Estimated by a model fitted to DFT

According to estimated r2SCAN+rVV10, the tetragonal BaNb$_{7}$O$_{9}$(001)/cubic VRh$_{3}$(100) interface has a work of separation of 2.07 J/m².